ML-HSE06 hybrid DFT gives InBePuSrF$_8$ in P2$_1$/m, No. 11 a predicted E$_g$ of 3.33 eV.
ML-HSE06 hybrid DFT gives IrGeRuO$_6$ in P4$_2$nm, No. 102 a predicted E$_g$ of 1.37 eV.
ML-HSE06 hybrid DFT predicts that Rb3Tl2IBr4 in P1 has a predicted E$_g$ of 4.08 eV.
ML-HSE06 hybrid DFT gives BeZn$_2$Se$_3$ in Cmc2$_1$, No. 36 a predicted E$_g$ of 3.30 eV.
ML-G0W0 with spin-orbit coupling gives ScPdCaO$_4$ in C2/c, No. 15 a predicted E$_g$ of 2.11 eV.
ML-HSE06 hybrid DFT predicts that Ca2Pd2Sn in Immm has a predicted E$_g$ of 0.00 eV.
ML-HSE06 hybrid DFT gives SnSrO$_2$S in P4/mmm, No. 123 a predicted E$_g$ of 0.83 eV.
ML-HSE06 hybrid DFT predicts that Ta$_2$O$_5$ in C2/m, No. 12 has a predicted E$_g$ of 4.06 eV.
ML-HSE06 hybrid DFT gives Ga$_6$Si$_{10}$O$_{29}$ in Aem2, No. 39 a predicted E$_g$ of 5.84 eV.
ML-GW (G0W0 from HSE06) predicts that ZnCu$_2$GeTe$_2$Se$_2$ in C2, No. 5 has a predicted E$_g$ of 0.66 eV.
ML-HSE06 hybrid DFT predicts that C$_{20}$H$_{24}$CuI$_{18}$O$_8$ in P$\bar{1}$, No. 2 has a predicted E$_g$ of 1.67 eV.
ML-HSEsol gives Ag6Sn3Po2SeS6 in P-1 a predicted E$_g$ of 0.87 eV.
ML-HSE06 hybrid DFT predicts that N$_{22}$H$_{28}$Cl$_6$O$_2$Sn$_2$ in P$\bar{1}$, No. 2 has a predicted E$_g$ of 4.84 eV.
ML-HSE06 hybrid DFT predicts that Ga$_6$Sr$_4$O$_{13}$ in I$\bar{4}$3m, No. 217 has a predicted E$_g$ of 4.28 eV.
ML-HSE06 hybrid DFT predicts that Rh$_4$Ir$_2$Zn$_{13}$V$_2$Br$_2$ in I4/mmm, No. 139 has a predicted E$_g$ of 0.00 eV.
ML-HSE06 hybrid DFT gives AsF$_5$ in I4/m, No. 87 a predicted E$_g$ of 7.04 eV.
ML-HSE06 hybrid DFT gives Ca3MgSn2 in Ibam a predicted E$_g$ of 0.41 eV.
ML-HSE06 hybrid DFT predicts that CeAcRb$_2$Te$_4$ in P2/m, No. 10 has a predicted E$_g$ of 2.67 eV.
ML-HSE06 hybrid DFT gives Cs4ScPu3S8 in R-3m a predicted E$_g$ of 2.10 eV.
ML-HSE06 hybrid DFT gives Al$_2$GaCa$_3$KGe$_3$O$_{14}$ in Cm, No. 8 a predicted E$_g$ of 5.07 eV.
ML-HSE06 hybrid DFT gives Zr5TiO12 in Pc a predicted E$_g$ of 4.75 eV.
ML-HSE06 hybrid DFT predicts that GeVSe$_4$ in C2/m, No. 12 has a predicted E$_g$ of 0.00 eV.
ML-GW (G0W0 from r2SCAN) predicts that TaGaO$_4$ in C2, No. 5 has a predicted E$_g$ of 5.59 eV.
ML-HSE06 hybrid DFT gives CsSeO$_2$Cl in P2$_1$/m, No. 11 a predicted E$_g$ of 3.27 eV.